Al3Co4Cr3Pd3Si3 (space group P21) / ML-r2SCAN (remark: without LO-TO splitting) / ω_max(Γ) 409 cm^-1
InMn6O20PSr4 (space group P-1) / ML-r²SCAN0 (remark: without LO-TO splitting) / ω_max(Γ) 961 cm^-1
GeLiN3Si (space group Cc) / ML-r²SCANh (remark: without LO-TO splitting) / ω_max(Γ) 989 cm^-1
Ca4Cu3S5Te (space group C2/m) / ML-r2SCAN (remark: without LO-TO splitting) / ω_max(Γ) 322 cm^-1